# Machine-learning estimates for possibly hypothetical materials

Compound & Symmetry & System & Theory & Remark & (0/+) level relative to the valence band maximum [eV] \\
\hline
KNa$_3$Ca$_3$MnP$_4$ & Pm, No. 6 & V$_\text{P}$ defect & ML-r2SCAN with HSE06 band edges & further charges may be stable & 1.64 \\
Sc$_3$Au$_3$Sb$_4$ & I-43d, No. 220 & La$_\text{Sc}$ defect & ML-r2SCAN with HSE06 band edges & further charges may be stable & 0.11 \\
Fe$_3$Al$_2$Si$_3$ & P-1, No. 2 & H$_\text{i}$ defect & ML-r2SCAN with HSE06 band edges & further charges may be stable & 0.69 \\
Sn$_7$HfO$_{16}$ & Immm, No. 71 & H$_\text{i}$ defect & ML-HSE06 & further charges may be stable & 3.12 \\
Ga$_2$O$_3$ & C2/m, No. 12 & Cl$_\text{O}$ defect & ML-HSE06 & further charges may be stable & 4.20 \\
Ba$_3$Nb$_2$O$_8$ & R-3m, No. 166 & Fe$_\text{Nb}$ defect & ML-r2SCAN with HSE06 band edges & further charges may be stable & 1.72 \\
CsBeNbSe4 & I-4 & interstitial Be & ML-r2SCAN+rVV10 with HSE06 band edges & further charges may be stable & 1.80 \\
C$_4$H$_4$N$_8$ & P2$_1$/c, No. 14 & V$_\text{N}$ defect & ML-HSE06 & further charges may be stable & 0.93 \\